# ML estimates for materials that may not exist (not calculations)

1. Sc3Ru4 (space group I4/mmm): ML-r2SCAN (remark: without LO-TO splitting) ω_max(Γ) 278 cm⁻¹
2. NaTmS2 (space group P63/mmc): ML-r²SCAN+rVV10 (remark: without LO-TO splitting) ω_max(Γ) 305 cm⁻¹